Estimated by a model fitted to DFT

estimated r2SCAN+rVV10 predicts that face-centered cubic Pb (100) grown on cubic InP (110) (remark: this method failed a lab check: work of separation) has a separation work of 0.7 J m-2.